Estimates only: a machine-learned model predicted what each named method would give, and no value below is a calculation or measurement. Some random noise has been added.

The association energy (> 0 is attractive) for neutral defects obtained with estimated HSE06 for a nearest-neighbor Hf<sub>i</sub>–Al<sub>Ge</sub> pair in zinc-blende Si<sub>0.5</sub>Ge<sub>0.5</sub> (F-43m, an ordered alloy) is 1.66 eV.
Note on the Cu–Zr complex (Cu_i–Zr_i) in zinc blende SiGe (chemically ordered alloy): binding energy (positive if they attract) (between neutral defects) with estimated HSE06 is 0.93 eV.
Estimated total neutral-cluster binding energy for a single C3SiV defect in Ge (estimated HSE06): about 0.3 eV.
Within the estimated HSE06 approximation, the binding energy Eb for neutral defects (energy cost of separating the pair) for Ta_i–Fe_Si in zinc-blende Si0.5Ge0.5 (F-43m, ordered alloy) takes the value 2.4 eV.
Q: What is the estimated HSE06 binding energy (positive if they attract) (between neutral defects) for a complex of a substitutional Li atom and a substitutional Ni atom in diamond cubic Si? A: 1.5 eV.
Using estimated HSE06, we find that the binding energy (positive if they attract) (between neutral defects) for Sc on Si's site next to interstitial Ni in diamond cubic Si (Fd-3m) is 2.1 eV.
What does estimated HSE06 give for the binding energy of the complex (neutral defects, positive = bound) of a nearest-neighbor Cl_Ge–Cl_i pair in germanium (Ge)? about 2.4 eV.
Density functional theory with estimated HSE06 puts the trap binding energy (last interstitial only, all species neutral, positive if trapped) for diamond-cubic Ge (Fd-3m) containing an interstitial O atom attached to the vacancy-centred SbV cluster at 1.7 eV.
Based on estimated HSE06, the interstitial trapping energy (energy before capture minus energy after, neutral charge states throughout) for the vacancy-dopant cluster Be3V in diamond-cubic Ge (Fd-3m) with the Ag interstitial attached is estimated at about 3.51 eV.
This section concerns a complex of one vacancy and three S and one Se on adjoining lattice sites in diamond cubic Si (Fd-3m) (remark: all defects neutral), whose total binding energy in estimated HSE06 is 10.89 eV.
Estimated HSE06 binding energy of the complex (neutral pair from neutral constituents, energy released on pairing) for In substituting for Si next to Fe substituting for Si (In_Si–Fe_Si) in zinc-blende SiGe (F-43m, No. 216, ordered alloy phase): 0.71 eV.
Estimated HSE06 puts the association energy for neutral defects (energy cost of separating the pair) for the Bi_Ge-As_Ge complex in α-Ge at 0.7 eV.
If you need the vacancy-dopant cluster binding energy (amount by which the neutral cluster lies below all its isolated neutral parts) for a monovacancy with one In and two Ga substituted in its first shell in diamond-cubic germanium (Fd3̄m), estimated HSE06 gives 2.72 eV.
Note that the estimated HSE06 Eb (isolated defects minus complex) for neutral defects for a defect pair of an interstitial Pt atom and Fe on a lattice site in diamond cubic silicon is about 1.81 eV.
If you need the complex binding energy for neutral defects (isolated defects minus complex) for the B(Ge)–Pt(i) pair in germanium, estimated HSE06 gives 1.0 eV.
For the trapping energy (energy released when the neutral cluster binds one more neutral interstitial) of the complex formed when interstitial Nb joins the Bi2V complex in diamond-cubic Ge (No. 227), estimated HSE06 yields about 1.9 eV.
Result for the dopant-decorated vacancy Zn4V in silicon-I after capturing interstitial Ag (remark: all defects neutral), estimated HSE06 level, interstitial-to-cluster binding energy: 3.0 eV.
